Estimates for ideal, clean interfaces

film of orthorhombic V2B3(010) on tetragonal AgGaSe2(101); surrogate r2SCAN+rVV10 (remark: this method failed a lab check: work of separation); work of interfacial separation: 2.13 J m⁻²
film of cubic BaNbO3(100) on tetragonal TiAl(001); surrogate r2SCAN+rVV10; work of interfacial separation: 4.06 J m⁻²
P213 RhSi(100) on F-43m BP(110); surrogate r2SCAN+rVV10 (remark: this method failed a lab check: work of separation); work of interfacial separation: 2.04 J m⁻²
film of α-BiNbO4(010) on cubic Ba2MgWO6(111); surrogate r2SCAN+rVV10; work of interfacial separation: 1.47 J m⁻²